These notes report only estimates from a machine-learned model of what the named methods would give, not calculations or measurements. Some random noise has been added.

In the case of the Sb-O pair (Sb<sub>O</sub>–O<sub>i</sub>) in α-quartz GeO<sub>2</sub>, the binding energy (positive if they attract) (between neutral defects) from estimated HSE06 is 2.6 eV.
The estimated HSE06 data give the defect-pair binding energy for a complex of vanadium on the W sublattice and the indium-on-W substitution at nearest-neighbour separation in 1L-WSe2 (remark: all defects neutral) as 0.83 eV.
According to estimated HSE06, the association energy (> 0 is attractive) for neutral defects for a S-for-N substitution paired with Mn at an interstitial site in aluminum nitride equals 1.0 eV.
Applied to the Cu (001)/Al-terminated 211 MAX-type V2AlC (0001) junction incorporating hydrogen impurities at 4.0e14 cm⁻² (remark: this method has passed no lab check, and failed one on pairs that react), estimated r²SCAN+rVV10 gives the relaxed separation energy per unit area as about 3.3 J/m2.
Applied to Mn on Ge's site next to Zr on Ge's site in zinc-blende SiGe (F-43m, an ordered alloy), estimated HSE06 gives the binding energy E_b for neutral pair from neutral constituents (positive means attraction) as about 0.5 eV.
